Rough figures, taken from calculations and perturbed at random.

If approximate HSE06 is used for F on O's site next to a vacancy of Si in HfSiO4 (I41/amd) (remark: the host may rearrange around F_O–v_Si(0); F_O–v_Si can rearrange into a lower defect; v_Si(0) can rearrange into a lower defect; v_Si can rearrange into a lower defect), the resulting binding energy E_b (neutral pair from neutral constituents, positive if bound) is about 6.6 eV.
The approximate r²SCAN+rVV10 with HSE06 band edges functional places the conduction band lineup (RbNdSe2 measured from Mg2NF) for R-3m RbNdSe2(0001) on I41/amd Mg2NF(101) (remark: 4f levels left out) at about 1.0 eV.
Note on osmium in tungsten at 750 K: free energy of solute segregation to grain boundaries with approximate r²SCAN is about -1.3 eV.
If you need the dopant segregation energy (interface minus Si bulk) for Se substituting for Ge or Si at the Si0.75Ge0.25/Si(110) heterointerface (1.19×10¹⁴ per cm²) (remark: the alloy is an ordered stand-in), approximate r²SCAN gives about -0.1 eV.
Approximate r²SCAN+rVV10 with HSE06 band edges predicts the p-type SBH for Hf3Te2(001) [I4/mmm] on a ZnSe(100) [F-43m] substrate (remark: this method failed a lab check: a barrier's change between two metals on one substrate) to be about 1.40 eV.
Evaluating the conduction band lineup (SrTiO3 measured from GdTaO4) for Pm-3m SrTiO3(110) on P2/c GdTaO4(001) (remark: 4f levels left out) with approximate r²SCAN+rVV10 with HSE06 band edges gives -1.47 eV.
If you need the impurity-vacancy binding energy (positive for attraction) for migration of the Pd_Cu–Vac_Cu pair in fcc Cu, approximate r²SCAN gives about 0.12 eV.
Turning to migration of the Si_Ir–Vac_Ir pair in fcc Ir, the approximate r²SCAN E_form(vacancy) amounts to about 1.54 eV.
The (0/−1) level relative to the valence band maximum that approximate HSE06 assigns to a complex of an interstitial fluorine atom and scandium incorporated on the hafnium sublattice in monoclinic HfO2 (remark: Sc_Hf–F_i(0) can rearrange into a lower defect; the host may rearrange around Sc_Hf–F_i(0); the host may rearrange around Sc_Hf–F_i(-1); Sc_Hf–F_i can rearrange into a lower defect) is about 0.98 eV.
Within approximate r²SCAN, the dopant segregation energy (interface minus Ge bulk) for Se in place of Ge or Si at the interface of Ge on Si0.25Ge0.75(001) (0.79×10¹⁴ per cm²) (remark: the alloy is an ordered stand-in) comes to -0.13 eV.
Note that the approximate r²SCAN (0/−2) level relative to the valence band maximum for a complex of germanium incorporated on the silicon sublattice and germanium incorporated on the silicon sublattice in beta-Si3N4 is 4.3 eV.
System: B on Si's site next to a vacancy of O in HfSiO4 (I41/amd) (remark: B_Si–v_O(-4) has rearranged away from the named sites; some electrons of B_Si–v_O(-4) may be the host's own; B_Si–v_O(-4) may not be converged; some electrons of v_O(-3) may be the host's own); functional: approximate r²SCAN; binding energy E_b (B_Si′ + Vac_O′′′ → (B_Si–Vac_O)′′′′, positive if bound): -1.56 eV.
We report the approximate r²SCAN (+3/+2) level relative to the valence band maximum for Ag on Zn's site next to N on O's site in wurtzite ZnO (P63mc) as -0.65 eV.
